Sr8As4OF2 (I4/mmm, #139); ML-r2SCAN+rVV10; VB1–VB2 splitting: 0.001 eV
Ca4BiAt5 (Immm, #71); ML-r2SCAN+rVV10; VB1–VB2 splitting: 0.378 eV
C12H30N2O14 (P-1, #2); ML-DFT-r2SCAN; VB1–VB2 splitting: 0.021 eV
Cs6Si2PtF18 (Pca21, #29); ML-r2SCAN+rVV10; VB1–VB2 splitting: 0.000 eV